Estimates, from a fitted model

For each compound: ML-estimated static dielectric constant ε(0); ML-estimated melting point [K]; ML-estimated band gap [eV]; ML-estimated thermal conductivity λ [W/(m K)]; ML-estimated highest phonon frequency [cm⁻¹]
Ba5P2Sb2O15: 12.6 1796 4.41 1.69 1037
Ba2YbCe0.018Ta0.02Nb0.98O6.04: 34.5 2536 3.87 2.98 759
Sr3CaNb2O9: 32.8 2270 3.88 2.12 825
Ba4Y2Zn6O13: 15.0 1878 3.79 1.91 642
Ba2GdH2F5: 10.7 1312 6.17 2.23 923
Hg4NdB3O10: 11.1 1125 3.08 1.42 1268
Si0.54Sn0.46O2: 7.6 1796 5.05 14.4 1061
CaNiS2: 16.7 1478 0.54 3.09 357